compound  space group  system  theory  remark  result
Cu2ZnSiSe2S2  C2  O on Se's site, in the growth that favours it most  ML-r2SCAN with HSE06 band edges  further charges may be stable  defect formation energy at mid-gap 1.83 eV
amorphous 92.3Ta2O5-7.7TeO2 (mol%)  -  -  ML-r2SCAN  a learned potential made the glass  εs 19.5